Neither calculated nor measured, every value below is a machine-learned model's estimate of what the named method would find. Some random noise has been added.

This section concerns Ta on La's site next to interstitial Na in hexagonal La2O3 (P-3m1), whose binding energy of the complex (neutral defects, energy released on pairing) in ML-HSE06 is 0.55 eV.
The ML-HSE06 data give the association energy (neutral pair from neutral constituents, > 0 is attractive) for H on O's site next to interstitial F in theta-Al2O3 (C2/m) as 2.8 eV.
We report the ML-HSE06 binding energy (positive if they attract) (between neutral defects) for the Cl–Pd complex (Cl_i–Pd_i) in tungstenite (tungsten disulfide) (#194) as 1.2 eV.
Note on antimony substituting for Se in the first coordination shell of one palladium atom adsorbed on the sheet in monolayer MoSe2: neutral complex binding energy with ML-HSE06 is 1.9 eV.
ML-HSE06 predicts the binding energy (positive if they attract) (between neutral defects) for the Hf-Ta pair (Hf$_{\mathrm{i}}$–Ta$_{\mathrm{i}}$) in 3C-SiC (F-43m, No. 216) to be about 3.04 eV.
The ML-HSE06 number for the complex binding energy (neutral defects, positive if bound) of the complex formed by a hafnium interstitial and a substitutional lithium impurity at the silicon site (Hfᵢ–Li_Si) in 4H-carborundum is 8.2 eV.
The entry for interstitial N paired with a C-on-Ti substitution (N(i)–C(Ti)) in tetragonal SrTiO3 (No. 140) records the ML-HSE06 Eb (isolated defects minus complex) for neutral defects as 0.6 eV.
Checked the ML-HSE06 binding energy E<sub>b</sub> for neutral defects (energy released on pairing) for the Ru<sub>Al</sub>-Ti<sub>i</sub> associate in 2H-aluminum nitride and got about 3.78 eV.
Using ML-HSE06, we find that the binding energy (positive if they attract) (between neutral defects) for Ag on Mo's site next to interstitial W in 2H-MoS2 (P63/mmc) is about 2.3 eV.
Result for a missing Si atom paired with Mo at the Si position in zinc-blende silicon carbide, ML-HSE06 level, binding energy for neutral defects (isolated defects minus complex): 1.5 eV.
ML-HSE06 puts the association energy (neutral pair from neutral constituents, positive if bound) for a Mg–Cl defect pair (Mg_Ti–Cl_i) in anatase (titanium dioxide) at about 0.9 eV.
For a Ti-for-N substitution paired with interstitial Pt (Ti(N)–Ptᵢ) in Si₂N₂O (Cmc2₁), the binding energy (positive if they attract) (between neutral defects) expected from ML-HSE06 is 6.1 eV.
In ML-HSE06, the association energy for neutral pair from neutral constituents (positive if bound) associated with a Ga vacancy defect paired with Sb-site Bi (Vac_{Ga}–Bi_{Sb}) in gallium(III) antimonide (GaSb) is 0.53 eV.
For the Cr-F pair (Crᵢ–Fᵢ) in bixbyite In₂O₃, we find the ML-HSE06 binding energy of the complex (neutral pair from neutral constituents, positive means attraction) to be about 3.82 eV.
The table lists the ML-HSE06 binding energy of the complex (energy cost of separating the pair) for neutral defects for a nearest-neighbor Li(Be)–Ru(Be) pair in wurtzite BeO as 7.3 eV.
We report the ML-HSE06 E_bind for neutral defects (positive if bound) for the Sc-P pair (Sc_{i}–P_{O}) in bromellite (BeO) as about 6.2 eV.
